Estimates for ideal, clean interfaces

We ran estimated r2SCAN+rVV10 on tetragonal BaSe₃(100) on rhombohedral TeO₃(0001) and found that its work of separation is 1.8 J/m².
We ran estimated r2SCAN+rVV10 on cubic LaTe(100) on tetragonal ZnIn₂Te₄(100) (remark: this method failed a lab check: work of separation) and found that its work of separation is 0.9 J/m².
We ran estimated r2SCAN+rVV10 on cubic Lu₂Sn₂O₇(110) on orthorhombic Sr₃SiO(100) and found that its work of separation is 1.8 J/m².
When cubic ZrMo₂(110) on cubic Ba₃SnO(110) is calculated with estimated r2SCAN+rVV10, the work of separation is 1.6 J/m².
We ran estimated r2SCAN+rVV10 on cubic Al(111) on tetragonal Ba₂ZrS₄(001) (remark: this method failed a lab check: work of separation) and found that its work of separation is 0.8 J/m².
When ZnF₂(100) with an Au(001) overlayer is calculated with estimated r2SCAN+rVV10 (remark: this method has passed no lab check, and failed one on pairs that react), the work of separation is 0.4 J/m².
When orthorhombic SrSn(001) on orthorhombic SrCO₃(001) is calculated with estimated r2SCAN+rVV10 (remark: this method failed a lab check: work of separation), the work of separation is 0.8 J/m².
We ran estimated r2SCAN+rVV10 on orthorhombic ZrO₂(100) on rhombohedral SbI₃(101̄1) and found that its work of separation is 0.5 J/m².
We ran estimated r2SCAN+rVV10 on Ti-terminated Ti₅Si₃(101̄1) with an Y(0001) overlayer (remark: this method has passed no lab check, and failed one on pairs that react) and found that its work of separation is 2.8 J/m².
We ran estimated r2SCAN+rVV10 on tetragonal Ti₃Ge(110) on hexagonal Mn₅Ge₃(101̄0) and found that its work of separation is 2.9 J/m².
We ran estimated r2SCAN+rVV10 on hexagonal Zn(0001) on tetragonal Zr₂Si(101) and found that its work of separation is 2.7 J/m².
We ran estimated r2SCAN+rVV10 on cubic VTc(111) on tetragonal KInTe₂(100) (remark: this method failed a lab check: work of separation) and found that its work of separation is 2.2 J/m².